Estimates for ideal, clean interfaces

When the Fm-3m LiI (100)/I4/mmm Ca<sub>4</sub>As<sub>2</sub>O (101) interface is calculated with ML-predicted r²SCAN+rVV10, the work of interfacial separation is 0.7 J m-2.
When the Pm-3n Nb<sub>3</sub>Sn (110)/Immm V<sub>3</sub>B<sub>4</sub> (001) interface is calculated with ML-predicted r²SCAN+rVV10, the work of interfacial separation is 5.1 J m-2.
We ran ML-predicted r²SCAN+rVV10 on Ta (110) deposited on SrVO<sub>3</sub> (110) (remark: this method has passed no lab check, and failed one on pairs that react) and found that its work of separation (WoS) is 2.7 J m-2.
We ran ML-predicted r²SCAN+rVV10 on I4/m Ti4O5(101) on P63/mmc Pt2Si3(0001) and found that its work of interfacial separation is 3.6 J m-2.
When the Im-3m V (110)/Fm-3m ZrB<sub>12</sub> (110) interface is calculated with ML-predicted r²SCAN+rVV10, the work of interfacial separation is 5.9 J m-2.
When Fd-3m HfMo2(110) on Pm-3m PdCu3(110) is calculated with ML-predicted r²SCAN+rVV10, the work of interfacial separation is 4.6 J m-2.
When the Pm-3m Pd<sub>3</sub>Sn (100)/Pm-3m NbRh<sub>3</sub> (100) interface is calculated with ML-predicted r²SCAN+rVV10, the work of interfacial separation is 5.5 J m-2.
When the Cmcm CaPtO<sub>3</sub> (110)/R-3c LaAlO<sub>3</sub> (10-14) interface is calculated with ML-predicted r²SCAN+rVV10, the work of interfacial separation is 3.8 J m-2.
We ran ML-predicted r²SCAN+rVV10 on P63/mmc NiSb(0001) on I41/amd YPO4(100) (remark: this method failed a lab check: work of separation) and found that its work of interfacial separation is 1.1 J m-2.
When P63/mmc Nb2AlC(0001) on Pna21 ZnGeN2(100) is calculated with ML-predicted r²SCAN+rVV10 (remark: this method failed a lab check: work of separation), the work of interfacial separation is 4 J m-2.
We ran ML-predicted r²SCAN+rVV10 on the P6<sub>3</sub>/mmc AuSn (10-11)/P4<sub>1</sub>32 Mo<sub>3</sub>Al<sub>2</sub>C (100) interface and found that its work of interfacial separation is 2.7 J m-2.
We ran ML-predicted r²SCAN+rVV10 on the I4/mmm NbGa<sub>3</sub> (101)/Pm-3m ZrRh<sub>3</sub> (100) interface and found that its work of interfacial separation is 4.3 J m-2.